Values estimated by a neural network (not first-principles results)

- CoTeS2 [R-3m]: ML-r²SCAN plasma frequency 4.53 eV
- Pt4Pd2Cu2InZn6Ti3 [Cmmm]: ML-r²SCAN plasma frequency 3.31 eV
- GaZn6Ca [Amm2]: ML-r²SCAN plasma frequency 5.62 eV
- Sc2LaSbN [P4/mmm]: ML-r²SCAN plasma frequency 3.77 eV
- La4Ga2Pt3Rh [R3m]: ML-r2SCAN, from the Fermi surface mean plasma frequency 2.94 eV
- DyAlGa [P-62m]: ML-r²SCAN plasma energy in r2SCAN 3.31 eV
- Au3EuLa3Se [P-1]: ML-r²SCAN plasma frequency 2.02 eV
- Au3RhAgZn3 [P3m1]: ML-r²SCAN plasma frequency 6.06 eV
- Zn2Ga2Y [Cmcm]: ML-r²SCAN plasma frequency 4.96 eV
- Al2Au5Rh [R32]: ML-r²SCAN plasma frequency 4.81 eV
- Cu3GeS4 [R3m]: ML-r2SCAN+rVV10 plasma frequency 2.63 eV
- In9Sc2Sr [P4/mmm]: ML-r²SCAN plasma frequency 5.37 eV
- Mg5Si2Ag10Ge14 [F-43m]: ML-r²SCAN plasma frequency 3.18 eV
- Zn2Ag3Pd4 [C2/m]: ML-r²SCAN plasma frequency 6.16 eV
- AlInNi3Ca [P2/m]: ML-r²SCAN plasma frequency 4.49 eV
- LaInGaSn [Pmmm]: ML-r²SCAN plasma frequency 6.35 eV